Estimated by a model fitted to DFT

Calculations on substitutional Ta on the Al site and substitutional Nb on the Al site on neighbouring sites in α-Al2O3 with ML-HSE06 yield a stabilization energy of the pair in Nb_Al(-1) + Ta_Al(-1) → Nb_Al–Ta_Al(-2) of 1.72 eV.

Calculations on Ga at a site normally held by C as a nearest neighbour of the N-on-C substitution in 4H-SiC with estimated HSE06 yield a binding energy (positive if they attract) (Ga_C(0) + N_C(+1) → Ga_C–N_C(+1)) of 0.37 eV.

With estimated HSE06, we obtain for the Cd_Si-V_O complex in α-quartz SiO2 an equilibrium binding energy at the conduction band's bottom of 1.2 eV.

With ML-predicted HSE06, we obtain for the Sc_Hf-Te_O complex in baddeleyite-type HfO2 a binding energy (positive if they attract) (Sc_Hf(-1) + Te_O(-2) → Sc_Hf–Te_O(-3)) of 0.23 eV.

Calculations on a nearest-neighbor pair of molybdenum on the zirconium site and hafnium at a zirconium site in monoclinic ZrO2 in P21/c with ML-estimated HSE06 yield a reaction energy gain for Hf_Zr(0) + Mo_Zr(0) → Hf_Zr–Mo_Zr(0) of 0.01 eV.

With ML-predicted HSE06, we obtain for Mn at a site normally held by Ga and the Cu_i defect side by side in hexagonal GaN a binding energy (positive if they attract) (Mn_Ga(0) + Cu_i(+1) → Mn_Ga–Cu_i(+1)) of 0.84 eV.

Calculations on the Mg_Al-Sn_Al pair in wurtzite AlN with surrogate HSE06 yield a binding energy (positive if they attract) (Mg_Al(0) + Sn_Al(+1) → Mg_Al–Sn_Al(+1)) of 0.11 eV.

With ML-HSE06, we obtain for Mo on Ga's site next to interstitial Na in β-Ga2O3 a pair binding energy for a Fermi level at mid-gap of -0.33 eV.

With ML-predicted HSE06, we obtain for a nearest-neighbor pair of Sc in place of one Si atom and In replacing a Si atom in beta-Si3N4 a binding energy (Fermi level at the valence band's top) of 0.41 eV.